Estimated by a model fitted to DFT

m-hafnium oxide, substitutional niobium impurity at the hafnium site next to a substitutional lithium impurity at the hafnium site by estimated hybrid DFT (HSE06) (remark: shallow levels aren't counted) => (2-/3-) defect level below the bottom of the conduction band 1.16 eV